Predictions of a model fitted to DFT for possibly hypothetical materials (not calculations):

zinc chromate (ZnCrO4) (C2/m) by ML-r²SCAN -> high-frequency dielectric constant ε_∞ 4.17
Tb2Sn2O7 (Fd-3m), (100) surface by ML-r²SCAN (remark: 4f levels left out) -> ionisation energy 4.84 eV
Cu5V2S10 (P-1) by ML-r²SCAN+U -> shear modulus 13.2 GPa
amorphous silicon lanthanum oxynitride (La/(Si+La) = 0.33, N/(N+O) = 0.14) by an ML model of a learned potential -> mass density 3.91 g/cc
GdTlSi4Ag2O12 (C2/c) by ML-r²SCAN -> predicted bandgap energy 1.49 eV
InFe4NiO8 (I41/a) by ML-r²SCAN+U -> E_f -1.64 eV per atom
BeIn12Pt5 (R-3c), (0001) surface by ML-r²SCAN -> surface formation energy 0.75 J/m²
TaSnTe (P4/nmm), Sn_Te–Te_Sn double antisite, charge: 0 by ML-r²SCAN -> formation energy of a close antisite pair 1.35 eV